trigonal SrMg<sub>2</sub>As<sub>2</sub>(0001)/cubic BaSnO<sub>3</sub>(100), coincidence cell 4 / ML-r2SCAN+rVV10 / dipole potential step across the interface -0.13 eV
trigonal Ge<sub>3</sub>SeS<sub>2</sub> (No. 156) / ML-r2SCAN+rVV10 / F<sub>vib</sub>(200 K) -0.1 meV per atom
rhombohedral Zr<sub>3</sub>TiGe<sub>9</sub>P<sub>3</sub>Pt<sub>4</sub> (No. 166) / ML-r²SCAN / CIE L* 78.1
monoclinic Ti<sub>44</sub>MoB<sub>90</sub> (No. 12) / ML-r²SCAN / cohesive energy (E<sub>coh</sub>) 6.71 eV/atom